Predictions of a model fitted to DFT for known or invented materials (not first-principles results)

With ML-RPBE, we obtain for a HfNiN₄(110) slab (space group I4/mmm) a H adsorption energy (RPBE) of -0.17 eV.

With ML-RPBE, we obtain for a LuPtN(111) slab (space group F4̄3m) a H adsorption energy (RPBE) of -0.81 eV.

Calculations on a Ga₂Ir₂O₇(001) slab (space group P2₁/c) with ML-BEEF-vdW, on RPBE's structures yield an energy of adsorption E_ad of oxygen at the BEEF-vdW level of 2.68 eV.

With ML-RPBE, we obtain for an ordered Ba₀.₅Sr₀.₅RuGe(102) slab (space group P4mm) a H adsorption energy (RPBE) of -0.67 eV.